{"formula": "Ag2BeGeTe4", "sg": "I-4", "xc": "ML-r2SCAN+rVV10 and r2SCAN", "square of the largest thickness-shear coupling factor k [%]": 0.5}
{"formula": "K4Ag4GeO6", "sg": "P4mm", "xc": "ML-DFT (r2SCAN)", "square of the largest thickness-shear coupling factor k [%]": 0.2}
{"formula": "BiMg2PO6", "sg": "I-43m", "xc": "ML-DFT (r2SCAN)", "square of the largest thickness-shear coupling factor k [%]": 7.4}
{"formula": "K3AsSe3", "sg": "P2_13", "xc": "ML-DFT (r2SCAN)", "square of the largest thickness-shear coupling factor k [%]": 0.1}
{"formula": "CaLaNbSnO6", "sg": "P1", "xc": "ML-r2SCAN+U and HSE06", "square of the largest thickness-shear coupling factor k [%]": 8.7}
{"formula": "Al2AsP", "sg": "I-42d", "xc": "ML-DFT (r2SCAN)", "square of the largest thickness-shear coupling factor k [%]": 0.0}
{"formula": "Ir2ClOF2", "sg": "Pm", "xc": "ML-PBEsol+U", "square of the largest thickness-shear coupling factor k [%]": 2.1}
{"formula": "SnV4S8", "sg": "F-43m", "xc": "ML-r2SCAN+U and PBEsol+U", "square of the largest thickness-shear coupling factor k [%]": 0.3}
{"formula": "Sb4Te3Se3", "sg": "Pmc2_1", "xc": "ML-r2SCAN+rVV10 and r2SCAN", "square of the largest thickness-shear coupling factor k [%]": 3.8}
{"formula": "Na3Sr3GaAs4", "sg": "P6_3mc", "xc": "ML-r2SCAN+rVV10 and r2SCAN", "square of the largest thickness-shear coupling factor k [%]": 1.9}
{"formula": "BiMg2AsO6", "sg": "R3", "xc": "ML-DFT (r2SCAN)", "square of the largest thickness-shear coupling factor k [%]": 3.1}
{"formula": "SeOF2", "sg": "P2_1", "xc": "ML-DFT (r2SCAN)", "square of the largest thickness-shear coupling factor k [%]": 15.2}
{"formula": "CaTb2SnO6", "sg": "Amm2", "xc": "ML-DFT (r2SCAN)", "square of the largest thickness-shear coupling factor k [%]": 2.1}
{"formula": "Nd3AlO6", "sg": "Cmc2_1", "xc": "ML-DFT (r2SCAN)", "square of the largest thickness-shear coupling factor k [%]": 1.4}
{"formula": "Cu6SiHg5Ge3Se10S6", "sg": "Fmm2", "xc": "ML-DFT (r2SCAN)", "square of the largest thickness-shear coupling factor k [%]": 2.5}
{"formula": "Sr2MgSi2O7", "sg": "P-42_1m", "xc": "ML-DFT (r2SCAN)", "square of the largest thickness-shear coupling factor k [%]": 0.2}